1. InP/Ge, coherently strained to (001)-oriented GaAs: ML-HSE06 + SOC (remark: this method failed a lab check) conduction band offset ΔEc (positive if lower in InP) 0.09 eV